# ML estimates

Calculations on B78Fe7Si15 glass (ρ = 2.865 g/cm³) with ML-r²SCAN+rVV10 (remark: a learned potential made the glass) yield an energy of formation ΔEf of 0.26 eV atom⁻¹.